According to ML-r²SCAN+rVV10, V_{Cd} (q = 0) in Cd₂Hg₂TeSe₃ in C2, #5 (μ_Cd at the Cd-rich limit) has an E_form of 2.61 eV.

At the ML-r²SCAN+rVV10 level, non-crystalline Hf₀.₈₈La₀.₁₂O₁.₁₈N₀.₅₁ (remark: a learned potential made the glass) shows a formation energy per atom of -3.11 eV/atom.

According to ML-r2SCAN, Cd₄Se₃S in Pmn2₁, #31 has an electronic contribution to the dielectric constant from r2SCAN of 6.14.

At the ML-r2SCAN level, Au₄Pd₂Ga₃YLa₂ in Pmm2, #25 shows a plasma frequency ωp of 4.06 eV.

At the ML-r2SCAN level, In₅CoNa₂ in I4̄2d, #122 shows a modulus of elasticity in shear of 20.4 GPa.

At the ML-r2SCAN level, V3Ta on amorphous SiO2 (remark: a learned potential made the glass) shows a work of separation W_sep without relaxation of 2.60 J m⁻².

At the ML-HSE06 level, La₂GeTe₄ in I4̄2d, #122 shows an electronic dielectric constant of 13.1.

At the ML-r²SCAN+rVV10 with HSE06 band edges level, R-3m Sb(0001) on R-3 BaSnF6(10-10) (remark: this method failed a lab check) shows a ΦBn of 1.03 eV.

At the ML-r2SCAN level, Sm₃OSeF₅ in Pm, #6 (remark: 4f levels left out) shows a predicted band gap of 3.71 eV.

At the ML-r2SCAN level, Hf₃Cu₁₀Ge₂Pd₃ in P6̄2m, #189 shows a resistivity ρ at 300 K of 42.0 μΩ-cm.

At the ML-r²SCAN+U level, Sr2Y2MgMnO8 in P4/mmm shows a CBM effective mass of 0.65 m_0.

At the ML-r2SCAN level, non-crystalline Sr₀.₅Si₀.₃₅Ta₀.₁₅O₁.₀₉N₀.₃₂ (remark: a learned potential made the glass) shows a predicted Eg including tail states of 3.12 eV.

At the ML-r2SCAN level, an isolated Sn solute atom in titanium (Ti) in P6/mmm, #191 shows an enthalpy of solution from the pure element of -1.07 eV.

At the ML model of a learned potential level, non-crystalline Si₁₃Sb₄₉Se₃₈ (at.%) shows a mass density (ρ) of 4.90 g/cm³.

At the ML-r2SCAN level, V₂Nb₂BS₄ in R3̄m, #166 shows a predicted band gap of 0.00 eV.

According to ML-r2SCAN, Nb₃Na₂KO₉ in P1̄, #2 (T/K = 300) has a phonon thermal conductivity of the isotopically pure crystal of 1.65 W/mK.

According to ML-r²SCAN+rVV10 with HSE06 band edges, GdScO₃ (100) [Pnma] with a Ni₅Ge₃ (100) [C2] overlayer (remark: this method failed a lab check; 4f levels left out) has a ΦBn of 2.93 eV.

At the ML-r²SCAN+rVV10 with HSE06 band edges level, Zr (0001) on top of YAlO₃ (001) shows a ΦBn of 2.61 eV.

At the ML-r²SCAN with HSE06's shift level, non-crystalline ZrO₂–La₂O₃–TiO₂ (60.2 mol% ZrO₂, 20.5 mol% La₂O₃, 19.3 mol% TiO₂) (remark: a learned potential made the glass; this method failed a lab check) shows a predicted optical gap E_opt from Tauc extrapolation of 4.65 eV.

At the ML-HSE06 level, La4AgTe3 in Pm-3m shows a predicted band gap of 0.00 eV.

According to ML-r2SCAN, Ti₃Nb₁₆Si₃Ge₆Mo₅ in P312, #149 has a plasma frequency ωp of 2.70 eV.

At the ML-r²SCAN+rVV10 level, amorphous Si29Ca27B25Al19 oxide (remark: a learned potential made the glass) shows a mass density (ρ) of 2.59 g/cm³.

According to ML-HSE06 with spin–orbit coupling, Hg₀.₆₈₇₅Cd₀.₃₁₂₅S₀.₀₆₂₅Se₀.₉₃₇₅/Hg₀.₅₆₂₅Zn₀.₄₃₇₅Te on a (110) ZnTe substrate (remark: this method failed a lab check) has a valence band discontinuity ΔEv (positive if higher in Hg₀.₆₈₇₅Cd₀.₃₁₂₅S₀.₀₆₂₅Se₀.₉₃₇₅) of -0.67 eV.

According to ML-evGW0, Cr₂CaS₄ in Imma, #74 has a predicted band gap of 2.03 eV.